# Surrogate-model predictions for possibly hypothetical materials (not first-principles results)

At the ML-r2SCAN+rVV10 with HSE06 band edges level, the point defect V_Si in tetragonal Na2BeSiSe4 (I-42m) (remark: further charges may be stable) shows an E(-/0) - E_VBM of 1.4 eV. At the ML model of the study of a defect (r2SCAN, against HSE06's band edges) level, the point defect O_i in rhombohedral In3ScO6 (R-3) (remark: further charges may be stable) shows a defect formation enthalpy at mid-gap E_F under the growth conditions most favourable to the defect of 2.8 eV.